* amorphous Ga58N42 at 2.952 g/cm³: ML-r2SCAN+rVV10 (remark: a learned potential made the glass) formation energy -0.33 eV per atom
* melt-quenched amorphous Te-Sb-Ge (32 at.% Sb and 16 at.% Ge, balance Te): ML-r2SCAN+rVV10 (remark: a learned potential made the glass) density 5.78 g/cm3
* rutile-type RuO₂(101) on a chalcopyrite CuBS₂(110) substrate: ML-r2SCAN+rVV10 with HSE06 band edges (remark: this method failed a lab check) electron barrier height 1.86 eV
* Ba3TiIrO7 (Cmcm), neutral Ba vacancy, Ba-rich: ML-r²SCAN formation energy 6.05 eV